Surrogate-model predictions for known or invented materials (not simulated directly).

the Ba0.5Pb0.5Hf0.75Sn0.25O3/YLuO3 interface on a (001) SrTiO3 substrate was studied in an ML model of a dielectric-dependent hybrid+SOC (remark: this method failed a lab check), where its conduction band offset (YLuO3 relative to Ba0.5Pb0.5Hf0.75Sn0.25O3) equals 2.60 eV. Within ML-r²SCAN, the O-terminated diamond(110)–MoRh3 interface is found to have an interfacial energy of 1.38 J m-2. Within ML-LDA, the (001) face of tetragonal Ti2BaAs2O (P4/mmm) is found to have a work function φ of 1.52 eV. Within ML-r²SCAN, Mg4B6O12Se (I-43m) is found to have a static k value of 7.3. tetragonal FeCuSrO3 (P4/nmm) was studied in ML-r2SCAN+U, where its K_0 equals 121 GPa. Within ML-r2SCAN+rVV10 with HSE06 band edges, Pnma YCuS2(100) on Fm-3m Mg2Ge(111) is found to have a valence band offset (YCuS2 relative to Mg2Ge) of -2.10 eV. amorphous Co83Zr13W4 was studied in ML-r²SCAN (remark: a learned potential made the glass), where its energy of formation equals 0.04 eV/atom. Within ML-r²SCAN, monoclinic ordered BaAgBr0.4Cl0.6O2 (C2/m) is found to have a CBM effective mass of 1.00 mₑ. A dilute solid solution of germanium in fcc aluminium was studied in ML-r²SCAN, where its solution energy relative to the elemental solute equals 0.68 eV. amorphous Zr0.4Ge0.33Mg0.19Al0.08O1.77 was studied in ML-r2SCAN+rVV10 (remark: a learned potential made the glass), where its elastic modulus equals 112 GPa. Within ML-r2SCAN+rVV10, Fddd Sc2Se3(001) on I-42m Zr3GeO8(101) (remark: this method failed a lab check) is found to have an interfacial work of separation of 1.41 J m-2. Within ML-r²SCAN, the neutral Vac_Sc defect in hexagonal ScSrSi4N7 (P63mc) (Sc-rich) is found to have a defect formation enthalpy ΔH_f of 12.32 eV. Within ML-r2SCAN+rVV10, Al3Sc(111) in contact with tungsten carbide-type TaN(10−10) (remark: this method failed a lab check) is found to have an interfacial work of separation of 2.27 J m-2. Cu3Ag (Pm-3m) was studied in ML-r²SCAN, where its average linear thermal expansivity at T = 300 K equals 17.2 10⁻⁶/K. Be4Cu6Ag5As5S20 (I-4) was studied in ML-r2SCAN+rVV10, where its estimated band gap equals 0.98 eV. TiRu on ZnTe(110) was studied in ML-r²SCAN, where its interfacial energy equals 1.24 J m-2. rhombohedral Zr3HfC3N (R3m) was studied in ML-r²SCAN, where its intrinsic resistivity at 300 K equals 14.5 μΩ·cm. a crystalline WC gate electrode on a-SiO2 was studied in ML-r²SCAN (remark: a learned potential made the glass; this method failed a lab check), where its EWF equals 4.24 eV. Within ML-r²SCAN, the (0001) face of rhombohedral BiMg2SbO6 (R3) is found to have a surface energy of 0.85 J m-2. orthorhombic Nd4Sr4Si11 (Pmm2) was studied in ML-r²SCAN, where its K_0 equals 67 GPa. The (001) face of tetragonal AlAu6Ca (P4/mmm) was studied in ML-r²SCAN, where its work function φ equals 4.27 eV. Within ML-r²SCAN, orthorhombic HfLi2TeO6 (Pnn2) is found to have an average linear thermal expansivity at T = 300 K of 11.2 10⁻⁶/K. Within ML-r²SCAN, Nb5ZnP2 (I4/mcm) is found to have a shear modulus G of 117 GPa. Within ML-r2SCAN with HSE06 band edges, the Al_Ge defect in monoclinic AgGeSbO5 (C2/c) (remark: further charges may be stable) is found to have a (0/-1) CTL above the VBM of 1.14 eV. The (0001) surface of PbAl2Ru2O7 (R32) was studied in ML-r²SCAN, where its VBM depth below vacuum equals 3.77 eV. the GaSb0.125P0.875/GaSb interface on a (001) Al0.75Ga0.25Sb substrate was studied in ML-HSE06+SOC (remark: this method failed a lab check), where its valence band offset (GaP0.875Sb0.125 relative to GaSb) equals -0.21 eV. trigonal Zr5Al2N3 (P3m1) was studied in ML-r²SCAN, where its estimated band gap equals 0.00 eV. orthorhombic CsRb8P3AuCl3 (Cmmm) was studied in ML-r2SCAN+rVV10, where its formation energy from the elements equals -1.15 eV/atom. Within ML-HSE, cubic Cu3AsS3 (P213) is found to have an estimated band gap of 2.19 eV. Within ML-r²SCAN, orthorhombic V2La2Ge3 (Ima2) is found to have a bare plasma frequency ω_pl of 1.25 eV. monoclinic ordered Cs0.5Rb0.25K0.25Br (P2/m) was studied in ML-HSE06, on the structure from r2SCAN+rVV10, where its ε_∞ (HSE06) equals 2.49. The (111) face of orthorhombic HgLaAs (Cmcm) was studied in ML-r2SCAN+rVV10, where its work function φ equals 3.50 eV.